Estimates from a network trained on simulations for possibly hypothetical materials (not calculations)

Cd3GaAlS6 [P-1] was studied in ML-r²SCAN, where its stiffness matrix element C13 equals 26 GPa.

Within ML-r²SCAN, Ba2Ga2Au [Immm] is found to have a stiffness matrix element C13 of 23 GPa.

Within ML-r2SCAN+U, Ni₂SnO₅ [C2/m] is found to have a stiffness matrix element C13 of 65 GPa.

Sc₂Ru₉Sn [P4/mmm] was studied in ML-r²SCAN, where its stiffness matrix element C13 equals 178 GPa.